# Approximate values from a learned model for known or invented materials (not first-principles results)

Q: What does ML-r²SCAN+rVV10 give for a-Si$_{0.91}$Ca$_{0.09}$O$_{0.82}$N$_{0.727}$ (remark: a learned potential made the glass)?
A: The cation coordination number (mean) is 4.18.

Task: estimate the ML-DFT-r2SCAN result for Ba$_{6}$NaTaSnO$_{11}$ [R-3, No. 148].
Answer: position of the strongest infrared absorption band 307 cm-1

Q: What does ML-r²SCAN+U give for MgCaNi4O8 [C2/m]?
A: The ΔE to next CB (same spin) is 0.22 eV.

Task: estimate the ML-r²SCAN+U result for InScCr$_{2}$O$_{6}$ [R3, No. 146].
Answer: spin-wave bandwidth 12.3 meV

Q: What does ML-DFT-r2SCAN give for Tl$_{2}$CaUS$_{4}$ [I-4m2, No. 119]?
A: The ΔE to next CB (same spin) is 0.07 eV.

Task: estimate the ML-DFT-r2SCAN result for Y5CuBiPd [P-31m].
Answer: energy of cohesion 4.36 eV atom⁻¹

Task: estimate the ML-r²SCAN+rVV10 shifted to the HSE06 gap result for lead(IV) sulfide (PbS$_{2}$) [Pa-3, No. 205].
Answer: linear absorption coefficient (direct transitions, 589 nm) 9.1 per μm

Q: What does ML-DFT-r2SCAN give for ThAlSi [P-6m2, No. 187]?
A: The α$_{s}$ (opaque sample) is 39.7 %.